Cu3Au(111) bonded to Sr-terminated SrSnO3(010) (orthorhombic perovskite structure) by ML-r2SCAN+rVV10 with HSE06 band edges → electron Schottky barrier 0.8 eV
glassy Mg–Si–Y–O–N (22.2 at.% Mg, 15.8 at.% Si, 7.2 at.% Y, 35.1 at.% O and 19.7 at.% N) by an ML model of a learned potential → mass density ρm 3.4 g/cc
glassy GeTeSe (atomic ratio Ge:Te:Se = 23:23:54) by ML-r2SCAN+rVV10 (remark: a learned potential made the glass) → formation energy per atom (E_form) -0.1 eV atom⁻¹
cubic Y2O3(110) with a hexagonal MoSe2(0001) overlayer by ML-r2SCAN+rVV10 with HSE06 band edges → band offset VBM(film) − VBM(substrate) 0.9 eV
La3PdNa2In3 (space group #189) by ML-DFT-r2SCAN → plasma energy ħω_p 2.3 eV
Im-3m V(110) on P-3m1 Pr2O2S(01-11) by ML-r2SCAN+rVV10 (remark: this method failed a lab check) → ideal work of separation 1.9 J/m2
Zn3Al2Se6 (space group R3), (02-21) surface by ML-DFT-r2SCAN → surface energy 0.5 J/m2
Y4Te5Se (space group #12) by ML-DFT-HSE06 → estimated electronic band gap 0.1 eV
amorphous ZrO2–Ir3Ag interface by ML-DFT-r2SCAN (remark: a learned potential made the glass; this method failed a lab check) → EWF 4.4 eV
La3InO6 (space group #36), Ca-for-La substitution, in the growth that favours it most by ML-r2SCAN with HSE06 band edges (remark: further charges may be stable) → defect formation energy at mid-gap 0.6 eV
NbPO5 (space group C2/c), (101) surface by ML-DFT-r2SCAN → ionization energy 8.4 eV
InGa2FeO6 (space group #15), at 300 K by ML-DFT-r2SCAN → isotope-pure lattice thermal conductivity (LTC) 14 W/m·K